Surrogate-model predictions for known or invented materials.

ML-r2SCAN+rVV10 shifted to the HSE06 gap run on BiY5K3Sb3Se18 [P4/mmm] finished: Abbe coefficient = 7.1
ML-r2SCAN shifted to the HSE06 gap + SOC run on CsPbCS3F [P-6m2] finished: Abbe coefficient = 7.6
ML-r2SCAN+U shifted to the HSE06 gap run on Mn5Mg7O12 [P3m1] finished: Abbe coefficient = 38.4
ML-r2SCAN+rVV10 shifted to the HSE06 gap run on BiIF2 [P-3m1] finished: Abbe coefficient = 12.4
ML-r2SCAN shifted to the HSE06 gap run on Ni2Sb2O7 [C2/c] finished: Abbe coefficient = 22.5
ML-r2SCAN+U shifted to the HSE06 gap run on MnI2O7 [P6_3/m] finished: Abbe coefficient = 21.4
ML-r2SCAN shifted to the HSE06 gap run on Mg3SeO2 [Immm] finished: Abbe coefficient = 27.0
ML-r2SCAN shifted to the HSE06 gap + SOC run on Bi2GeF8 [C2/m] finished: Abbe coefficient = 26.5
ML-r2SCAN+U shifted to the HSE06 gap run on CoMg14SrS16 [Pmmm] finished: Abbe coefficient = 23.5
ML-r2SCAN+rVV10 shifted to the HSE06 gap run on Pb2AgF5 [C2/c] finished: Abbe coefficient = 31.7
ML-r2SCAN+U shifted to the HSE06 gap run on PdCuMnF7 [P4_2/mcm] finished: Abbe coefficient = 6.8
ML-r2SCAN shifted to the HSE06 gap run on Al2KCs3Fr2H12 [C2/m] finished: Abbe coefficient = 23.9